SnTe(110)/SeO2(100) by ML-r2SCAN+rVV10 with HSE06 band edges → ΔE_v (film relative to the substrate) 4.34 eV
P2SZr2 [P4_2/m] by ML-r2SCAN+rVV10 → enthalpy of formation -1.44 eV atom⁻¹
Al6La2PdSe2Si [P6_222] by ML-DFT (r2SCAN) → bare plasma frequency ω_pl 2.41 eV
Na2Ga2Te3S [C2], neutral S vacancy, S-rich by ML-r2SCAN+rVV10 → E_f 2.81 eV
In2Bi3O7 [C2/m], (101) surface by ML-DFT (r2SCAN) → workfunction 3.64 eV
CuS5Sc6 [C2/m], Sc–S exchange defect, charge: 0 by ML-DFT (r2SCAN) → swap energy ΔE_swap for two nearby atoms 7.02 eV
Ca3SiO(100)/cubic ZrO2(111) by ML-r2SCAN+rVV10 with HSE06 band edges → ΔE_v (film relative to the substrate) 5.02 eV
K2Mg3SnP4 [C222], temperature: 300 by ML-r2SCAN+rVV10 → isotropic average of the lattice thermal conductivity tensor at room temperature without isotopic disorder (phonon Boltzmann equation, r2SCAN meta-GGA) 1.67 W/(m·K)
Cu(111) bonded to YF3(001) by ML-r2SCAN+rVV10 with HSE06 band edges → Φ_Bn 4.50 eV
amorphous W62Co38 oxynitride with 36% N by ML-r2SCAN+rVV10 (remark: a learned potential made the glass) → elastic modulus 82 GPa
Cl2SSr6Te3 [C2/m] by ML-hybrid DFT (HSE06) → predicted VBM–CBM gap 0.00 eV
O6RaSnSrTi [F-43m] by ML-r2SCAN+rVV10 → predicted VBM–CBM gap 3.53 eV
CuLa3Pt3Sn2Zn [Imm2] by ML-DFT (r2SCAN) → bulk modulus B_0 95 GPa
BeCd3S4 [I-42m], Li at the Cd position by an ML model of the study of a defect (r2SCAN, against HSE06's band edges, with one trapped carrier's self-interaction removed) (remark: further charges may be stable) → formation energy of the defect with the Fermi level at mid-gap, under growth conditions that favour it 0.11 eV
Pt5TiZn4(101) slab [P4/mmm] by ML-DFT (r2SCAN) → workfunction 4.71 eV
Rh(001) bonded to tetragonal zirconia-type ZrO2(101) by ML-r2SCAN+rVV10 with HSE06 band edges → Φ_Bn 2.27 eV
Al4Ge2La2Pd [I4/mmm] by ML-DFT (r2SCAN) → bare plasma frequency ω_pl 3.18 eV
AlInP2(001) [zincblende (100)] on top of AlSb(100), lattice match 2 by ML-r2SCAN+rVV10 (remark: this method failed a lab check) → separation work 1.61 J/m^2
Cu2MnBS4 [I-4], S on Mn's site by ML-hybrid DFT (HSE06) (remark: further charges may be stable) → acceptor ionization energy (0/-1) 0.99 eV
In [I4_1/amd], La as a dilute alloying solute by ML-DFT (r2SCAN) → solution energy relative to the elemental solute -1.77 eV
Zn2Zr(10-10) slab [P6_3/mmc] by ML-DFT (r2SCAN) → workfunction 3.91 eV
PbBi2Te2S2 homobilayer by ML-r2SCAN+rVV10 (remark: this method failed a lab check) → interfacial work of separation 0.291 J/m^2
BiIn15S16Se8(101) slab [Pm] by ML-DFT (r2SCAN) → specific surface energy 0.30 J/m^2
SnSbHO3 homobilayer by ML-r2SCAN+rVV10 (remark: this method failed a lab check) → interfacial work of separation 0.358 J/m^2
HfO3Tl2 [Cmc2_1] by ML-DFT (r2SCAN) → enthalpy of formation -2.13 eV atom⁻¹
CuFeGe2O6 [C2/c] by ML-r2SCAN+U → hole mass 16.1 m_e
Zr15MoN16 [P-6m2], (10-10) surface by ML-RPBE → RPBE adsorption energy of OH -1.80 eV
BAsO4(100)/Ge(100) by ML-r2SCAN+rVV10 with HSE06 band edges → ΔE_v (film relative to the substrate) -5.76 eV
cubic diamond (C), N at a substitutional site by ML-DFT (r2SCAN) (remark: further charges may be stable) → acceptor ionization energy (0/-1) 4.50 eV
NpO8RbW2 [P-1] by ML-hybrid DFT (HSE06) → predicted VBM–CBM gap 1.94 eV
Be7ScTa(01-18) slab [R-3m] by ML-DFT (r2SCAN) → workfunction 4.15 eV
Ge5Ni6Te6 [P4/mmm] by ML-DFT (r2SCAN) → enthalpy of formation -0.14 eV atom⁻¹